Neural-network predictions for materials that may not exist (not first-principles results)

Crystal	Method	Remark	Interlayer separation energy [J/m2]
VTi2S3 in bilayer form	ML-r²SCAN+rVV10	this method failed a lab check	0.427